{"compound": "AgInSeS", "space_group": "Cc, no. 9", "system": "As incorporated on the S sublattice, under the most favorable growth conditions for the defect", "method": "ML-r2SCAN+rVV10 with HSE06 band edges", "remark": "further charges may be stable", "formation energy with Fermi level in mid gap [eV]": 1.1}
{"compound": "Sr2HoTaO6", "space_group": "Fm-3m", "method": "ML-DFT-r2SCAN", "hole mass [m_e]": 2.0}